| compound | symmetry | system | method | remark | result |
|---|---|---|---|---|---|
| Au8Ga2V | #12 | - | ML-r2SCAN meta-GGA | - | g(E_F) 0.34 per eV per atom |
| CuAu (101)/TiAl-terminated Ti3AlN (111) | - | - | ML-r²SCAN+rVV10 | this method failed a lab check | Young contact angle θ_Y 0 degrees |
| Cm ScAl3N4(010) [wurtzite (11-20)] on P-3m1 ZrSe2(0001) | - | - | ML-r²SCAN+rVV10 | - | minimum interfacial distance 2.8 angstrom |
| CsNaOsS4 | #82 | - | ML-r2SCAN meta-GGA | - | r2SCAN gap without SOC 1.0 eV |
| Al3GaP2Sb2 | #122 | - | ML-r²SCAN shifted to the HSE06 gap+SOC | - | predicted E_onset − E_g 0.84 eV |
| Ag2Nb3S6Te | #38 | - | ML-r2SCAN meta-GGA | - | small-sphere absorption in water over the 700–1350 nm range 2.2 μm²/μm³ |
| As7Ga8Sb | #216 | neutral vacancy on the Sb sublattice (VSb), under antimony-rich conditions | ML-r2SCAN meta-GGA | - | total magnetic moment change ΔM 0.9 Bohr magnetons |
| LiBiCdCl6 | P-31c | - | ML-r²SCAN+rVV10 shifted to the HSE06 gap | - | photovoltaic efficiency limit of a 0.5 μm film from direct optical transitions 0 % |